Estimated by a model fitted to DFT

Pm-3m YbHg(110) on P6/mmm YbSi2(11-20); ML-estimated r²SCAN+rVV10; work of separation per unit area: 1.85 J m⁻²